Neural-network predictions for materials that may not exist:

Q: What does ML-RPBE give for the (20-1) surface of Ta3MnAl6Ni2Ge9 (C2/m)?
A: The DFT (RPBE) adsorption energy for H* is -0.25 eV.

Q: What does ML-r2SCAN+rVV10 give for amorphous germanium-tellurium-sulfur (33 at.% Ge, 27 at.% Te and 40 at.% S) (remark: a learned potential made the glass)?
A: The energy of formation is -0.14 eV atom⁻¹.

Q: What does ML-r2SCAN give for a (110)-oriented surface of tin tantalum oxide Sn₃Ta₇O₂₀ (Cc)?
A: The surface energy σ is 0.85 J m-2.

Task: estimate the ML-r2SCAN+rVV10 result for the fcc Ni(100)/trigonal CaMg₂N₂(0001) interface (remark: this method failed a lab check).
Answer: work of separation W_sep 1.68 J m-2

Task: estimate the ML-HSE06 result for K2Cr2SnS6 (C2/m).
Answer: predicted electronic band gap 2.76 eV

Q: What does ML-r2SCAN give for the magnesium platinum oxide MgPt₃O₆ (Cmmm)?
A: The G is 78 GPa.

Q: What does ML-r2SCAN give for NiMo2O4 (F-43m) (temperature: 300)?
A: The κL (avg., isotopically pure, 300 K, r2SCAN-BTE) is 14.6 W/m·K.

Q: What does ML-HSE06 + spin-orbit coupling give for the InₓGa₁₋ₓAs (x = 0.5)/AlP₁₋ₓSbₓ (x = 0.4375) heterojunction (substrate: Ge(110)) (remark: this method failed a lab check)?
A: The conduction band lineup (second layer measured from the first layer) is 0.15 eV.

Q: What does ML-HSE06 give for In₁₀Si₂Te₅Mo₃P₆Au₂ (P2/m)?
A: The predicted electronic band gap is 0.00 eV.

Task: estimate the ML-r2SCAN+rVV10 result for SbAsO₃ (R3̄m).
Answer: predicted electronic band gap 3.59 eV

Q: What does ML-r2SCAN give for the neutral Vac(O) defect in Cs₃VO₃Se (P2₁/m) (O-rich limit)?
A: The ΔEf is 5.23 eV.

Q: What does ML-r2SCAN give for the (01-15) surface of NdTaS2 (R-3m)?
A: The surface energy σ is 0.59 J m-2.